{"formula": "NaBa2(SO4)(SeO4)(OH)", "sg": "P3121", "case": "(10-12) surface", "xc": "ML-DFT-r2SCAN", "ionisation energy [eV]": 6.08}
{"formula": "Ta9O21(AsO4)", "sg": "C2, #5", "case": "(11-1) facet", "xc": "ML-DFT-r2SCAN", "surface energy per unit area [J m-2]": 1.12}